Approximate values from a learned model (not simulated directly).

Compound, Space group, System, Method, Result
Mg2TiO4 (magnesium orthotitanate), C2/m, -, ML-DFT-r2SCAN, "κL (avg., isotopically pure, 300 K, r2SCAN-BTE) 9 W/mK"
LaGeS3, P2_1/c, at 300 kelvin, ML-DFT-r2SCAN, κL (isotopically pure) 1.4 W/mK
CdBe3Te4, P-43m, -, ML-r2SCAN+rVV10, "κL (avg., isotopically pure, 300 K, r2SCAN-BTE) 13 W/mK"
RhPSe, Pmn2_1, at 300 kelvin, ML-r2SCAN+rVV10, κL (isotopically pure) 42 W/mK
Al7In7Te3As10S3, P1, at 300 kelvin, ML-r2SCAN+rVV10, κL (isotopically pure) 6 W/mK
Cs3Cd2In2H4NF14, P21/c, -, ML-DFT-r2SCAN, "κL (avg., isotopically pure, 300 K, r2SCAN-BTE) 0.8 W/mK"
Cs9Ga6H35W5, Cmm2, at 300 kelvin, ML-DFT-r2SCAN, κL (isotopically pure) 0.6 W/mK
CsMgAlAs2, Cccm, -, ML-DFT-r2SCAN, "κL (avg., isotopically pure, 300 K, r2SCAN-BTE) 3.0 W/mK"